Properties predicted by machine learning for known or invented materials (not calculations)

With ML-r2SCAN+rVV10, we obtain for Sr₄Sb₃ (space group Pbam, #55) a bulk elastic modulus of 34.1 GPa. With ML-r2SCAN, we obtain for BaIn₂₃Si₂₇Pd₃Ru₆ (space group Cm, #8) a shear modulus of elasticity of 46.1 GPa. With ML-r2SCAN+rVV10, we obtain for a-Hf–Al–O–N (32.4 at.% Hf, 4.8 at.% Al, 43.9 at.% O and 18.8 at.% N) (remark: a learned potential made the glass) a formation energy of -3.04 eV atom⁻¹. Calculations on Pd₃AgGa₄In₂Hf₂ (space group P4mm, #99) with ML-r2SCAN yield a predicted electronic band gap of 0.00 eV. Calculations on CuV₃Sr₃AsO₁₄ (space group C2/c, #15) with ML-r2SCAN yield a formation energy of -2.54 eV atom⁻¹. Calculations on GaNd₂CsSe₄ (110) (space group Cmcm, #63) with ML-r2SCAN (remark: 4f levels left out) yield an ionisation energy of 3.51 eV. Calculations on Au₉Ga₁₂Al₃Ca₂Ba₄ (space group I-4m2, #119) with ML-r2SCAN yield an unscreened plasma frequency of 3.70 eV. With ML-r2SCAN, we obtain for the crystalline V₃Zn/a-ZrO₂ interface, interfacial oxygen 4.5 nm⁻² (remark: a learned potential made the glass) an unrelaxed W_sep of 3.38 J m-2. With ML-r2SCAN+rVV10, we obtain for tugarinovite-structured MoO₂(−101) covered by CuPd(110) (remark: this method failed a lab check) a work of separation (WoS) of 1.27 J m-2. With ML-HSE06, we obtain for TiZrN₂ (space group R-3m, #166) a predicted electronic band gap of 0.00 eV. Calculations on GaGeAs₂ (space group P-3m1, #164) with ML-HSE06 yield an electronic contribution to the dielectric constant of 11.0. Calculations on Sb₂As₂Se₃ (space group R-3m, #166) with ML-r2SCAN+D4 yield a shear modulus of elasticity of 24.5 GPa. Calculations on RbCa6Sn3Te8 (space group P-6m2) with ML-PBEsol yield a shear modulus of elasticity of 17.1 GPa. Calculations on C₂₈H₂₆Mn₂Cr₄O₁₀ (space group P-1, #2) with ML-r2SCAN+rVV10 yield a conduction-band effective mass of 18.2 m_0. Calculations on BaGe₂O₅ (space group Cmce, #64) (T = 300 K) with ML-r2SCAN yield a lattice thermal conductivity without isotope scattering of 4.8 W/(m K). With ML-r2SCAN, we obtain for CaSrF₄ (001) (space group I4₁/a, #88) (from the bulk band edges) an ionisation energy of 8.87 eV.